Neural-network predictions for materials that may not exist (not calculations):

[ML-r2SCAN+rVV10] SiPF (R3m): predicted E_gap = 2.79 eV
[ML-r2SCAN] RhPd3Ir (Cmcm): predicted E_gap = 0.00 eV
[ML-r2SCAN] Mg3IrSi (P1): predicted E_gap = 0.00 eV
[ML-r2SCAN] Y5Ru19Te12 (P-62m): predicted E_gap = 0.00 eV